Estimated by a model fitted to DFT

Cmcm Pd3S(001) on P6/mmm NbB2(0001) was studied in surrogate r2SCAN+rVV10, where its interfacial work of separation equals 4.2 J/m². Within surrogate r2SCAN+rVV10, MgF₂ (101) covered by Ta₂N (112̄1̄) (remark: this method failed a lab check: work of separation) is found to have an interfacial work of separation of 1.23 J/m². the Sr (111)/Pd₂Si (112̄1) (Fe2P structure) interface was studied in surrogate r2SCAN+rVV10 (remark: this method has passed no lab check, and failed one on pairs that react), where its interfacial work of separation equals 2.12 J/m². CdGeAs₂ (110) covered by FePt (001) was studied in surrogate r2SCAN+rVV10 (remark: this method failed a lab check: work of separation), where its interfacial work of separation equals 2.88 J/m². Y₂O₃ (110) covered by NbAs (103) was studied in surrogate r2SCAN+rVV10 (remark: this method failed a lab check: work of separation), where its interfacial work of separation equals 1.27 J/m². V₃Sn (110) covered by Co₂MnSn (100) was studied in surrogate r2SCAN+rVV10, where its interfacial work of separation equals 5.34 J/m². AuZn (110) covered by TiAl (101) was studied in surrogate r2SCAN+rVV10, where its interfacial work of separation equals 2.98 J/m². TaTe₂ (201̄) covered by Zn (0001) was studied in surrogate r2SCAN+rVV10, where its interfacial work of separation equals 0.66 J/m². Within surrogate r2SCAN+rVV10, InSb (100) covered by SnO₂ (110) is found to have an interfacial work of separation of 1.18 J/m². Ta (100) covered by SrPd₅ (101̄0) was studied in surrogate r2SCAN+rVV10, where its interfacial work of separation equals 5.37 J/m². RuIn₃ (101) covered by SrCl₂ (110) was studied in surrogate r2SCAN+rVV10, where its interfacial work of separation equals 0.63 J/m². TiN(001) on Y2Si2O7(110) (thortveitite structure) was studied in surrogate r2SCAN+rVV10 (remark: this method failed a lab check: a work of adhesion's change between two substrates), where its interfacial work of separation equals 0.95 J/m². Within surrogate r2SCAN+rVV10, tetragonal HfO₂ (100) covered by Fe₃Al (110) (remark: this method failed a lab check: work of separation) is found to have an interfacial work of separation of 1.64 J/m². Within surrogate r2SCAN+rVV10, Im-3m Mo(111) on Fm-3m LaMg3(100) is found to have an interfacial work of separation of 2.93 J/m². Within surrogate r2SCAN+rVV10, K₂HgO₂ (110) covered by ZrGe (010) (remark: this method failed a lab check: work of separation) is found to have an interfacial work of separation of 1.92 J/m². Within surrogate r2SCAN+rVV10, I41/amd Sn(101) on R-3m RbLaO2(0001) (remark: this method failed a lab check: work of separation) is found to have an interfacial work of separation of 0.29 J/m².